Surrogate-model predictions

{"formula": "hexagonal Zr₅Si₃(101̄0)/cubic Ge(110)", "xc": "ML-predicted r2SCAN+rVV10", "remark": "this method failed a lab check: work of separation", "work of separation [J/m²]": 3.18}
{"formula": "antifluorite Na₂O(110)/hexagonal MoS₂(0001)", "xc": "ML-predicted r2SCAN+rVV10", "work of separation [J/m²]": 0.42}
{"formula": "face-centered cubic Pt(111)/tetragonal Nb₅Se₄(100)", "xc": "ML-predicted r2SCAN+rVV10", "work of separation [J/m²]": 1.81}
{"formula": "I4/mmm Mn2Au(001) on R-3m CdCN2(01-12)", "xc": "ML-predicted r2SCAN+rVV10", "remark": "this method failed a lab check: work of separation", "work of separation [J/m²]": 1.19}